# Properties predicted by machine learning for possibly hypothetical materials

Calculations on Fm-3m Co2MnSi(110) on Pna21 MgSiN2(010) with ML-r2SCAN+rVV10 with HSE06 band edges (remark: this method failed a lab check) yield an electron barrier height of 3.0 eV.
With ML-r2SCAN+rVV10 with HSE06 band edges, we obtain for the rhombohedral Sb(0001)/tetragonal Zr₃GeO₈(101) interface (remark: this method failed a lab check) an electron barrier height of 2.6 eV.
Calculations on the delafossite PtCoO₂(011̄2)/tetragonal SnO(001) interface with ML-r2SCAN+rVV10 with HSE06 band edges (remark: this method failed a lab check) yield an electron barrier height of -0.2 eV.
With ML-r2SCAN+rVV10 with HSE06 band edges, we obtain for the tetragonal CoGa₃(100)/tetragonal SnO₂(100) interface, coincidence cell 2 (remark: this method failed a lab check) an electron barrier height of -0.3 eV.
Calculations on Pnma ZrGe(110) on Cmcm SnSe(010) with ML-r2SCAN+rVV10 with HSE06 band edges (remark: this method failed a lab check) yield an electron barrier height of 0.0 eV.
With ML-r2SCAN+rVV10 with HSE06 band edges, we obtain for the orthorhombic LaRh(001)/tetragonal AgInSe₂(101) interface (remark: this method failed a lab check) an electron barrier height of -0.2 eV.
With ML-r2SCAN+rVV10 with HSE06 band edges, we obtain for the tetragonal TiSb₂(101)/orthorhombic MoO₃(100) interface (remark: this method failed a lab check) an electron barrier height of 0.2 eV.
Calculations on the hexagonal Re(101̄0)/trigonal Ge₂Sb₂Te₅(0001) interface with ML-r2SCAN+rVV10 with HSE06 band edges (remark: this method failed a lab check) yield an electron barrier height of 0.1 eV.
Calculations on P6/mmm ScB2(10-11) on P-6m2 InSe(0001) with ML-r2SCAN+rVV10 with HSE06 band edges (remark: this method failed a lab check) yield an electron barrier height of 0.2 eV.
With ML-r2SCAN+rVV10 with HSE06 band edges, we obtain for the cubic HfB₁₂(100)/orthorhombic MgGeN₂(010) interface, coincidence cell 2 (remark: this method failed a lab check) an electron barrier height of 1.5 eV.
With ML-r2SCAN+rVV10 with HSE06 band edges, we obtain for the trigonal Sc₂C(011̄1)/monoclinic Cu₂GeS₃(010) interface (remark: this method failed a lab check) an electron barrier height of 0.2 eV.
Calculations on Fd-3m NdPt2(110) on Fd-3m La2Hf2O7(110) with ML-r2SCAN+rVV10 with HSE06 band edges (remark: this method failed a lab check; 4f levels left out) yield an electron barrier height of 1.9 eV.